All values below are estimates from a machine-learned model of what the named method would give, not calculations or measurements. Some random noise has been added.

ML-predicted r2SCAN | a single Cl interstitial at the junction of Re (hcp) and Si (001) (remark: an idealized interface) | segregation energy (dopant energy at the best interface site minus that inside the semiconductor) | about -2.76 eV
Modelling the Ca (fcc)/SiGe (110) heterointerface hosting As on a host lattice site (remark: an idealized interface) with ML-predicted r2SCAN, one finds that the interface segregation energy (referenced to the dopant inside the semiconductor, negative if the best interface site attracts it) is about -0.8 eV.
The ML-predicted r2SCAN functional places the best-site segregation energy for Zn on a host lattice site at the interface that Ge (111) forms with Ni₂Si (remark: an idealized interface) at -1.0 eV.
Applied to a single W interstitial where NiGe (MnP type) meets Ge (001) (remark: an idealized interface), ML-predicted r2SCAN gives the best-site segregation energy as -2.55 eV.
Using ML-predicted r2SCAN, we find that the segregation energy (best interface site versus semiconductor bulk, negative values favour pile-up) for Pt at an interstitial site at the interface that SiGe (001) forms with amorphous Dy₀.₉Si₀.₁O₁.₅₅ (remark: an idealized interface; a learned potential made the glass) is -1.0 eV.
At the ML-predicted r2SCAN level, the dopant segregation energy for a substitutional Be atom at the interface that Si (001) forms with Mo₃Ga (remark: an idealized interface) is -2.47 eV.
If ML-predicted r2SCAN is used for the Ti interstitial at the buried interface of ErPt₃-covered SiGe (001) (remark: an idealized interface), the resulting bulk-to-interface transfer energy (dopant energy at the best interface site minus that in the semiconductor) is about -2.4 eV.
For reference, the ML-predicted r2SCAN segregation energy (best interface site versus semiconductor bulk, negative values favour pile-up) for the Bi_Si substitutional defect in the interfacial region of Zr₂Cu (relaxed from COD 1524981)/Si (001) (remark: an idealized interface) is -1.1 eV.
We consider a substitutional Ga atom located at the Ge (110)/YNi boundary (remark: an idealized interface), for which the ML-predicted r2SCAN best-site segregation energy (interface minus semiconductor interior) is -0.32 eV.
[ML-predicted r2SCAN] The interface segregation energy for Ni₃Ge (Cu3Au type) on Si (111) with Ag at an interstitial site at the interface (remark: an idealized interface) is about -2.18 eV.
If ML-predicted r2SCAN is used for interstitial C at an interface site in the amorphous Al₂Si₂O₇/Ge (001) stack (remark: an idealized interface; a learned potential made the glass), the resulting energy of segregation (dopant at the optimal interface site minus dopant in the semiconductor) is about -2.7 eV.
Applied to substitutional Mg placed at the NbH₂-on-Si (110) interface (remark: an idealized interface), ML-predicted r2SCAN gives the segregation energy (dopant energy at the best interface site minus that inside the semiconductor) as about -2.3 eV.
ML-predicted r2SCAN predicts the energy of segregation (dopant at the optimal interface site minus dopant in the semiconductor) for Bi occupying one Si site at an interface site in the Gd/Si (001) stack (remark: an idealized interface) to be about -2.3 eV.
The short answer is that the ML-predicted r2SCAN minimum segregation energy (interface minus semiconductor interior, at the most favourable site) for the Ti₃Ga/Si (111) interface with substitutional As (remark: an idealized interface) is about -1.0 eV.
Checked the ML-predicted r2SCAN segregation energy per atom (most stable interface position minus a position inside the semiconductor) for one Mn atom in an interstitial position at the plane of contact between YGe and SiGe (001) (remark: an idealized interface) and got about -1.60 eV.
The ML-predicted r2SCAN segregation energy per atom (most stable interface position minus a position inside the semiconductor) for Sn on the Ge sublattice located at the Ge (110)/NbSi₂ boundary (remark: an idealized interface) is -0.5 eV.
At the ML-predicted r2SCAN level, the segregation energy (best interface site versus semiconductor bulk, negative values favour pile-up) for the Mo interstitial at the boundary between Ge (110) and a film of Be (hcp) (remark: an idealized interface) is -2.9 eV.
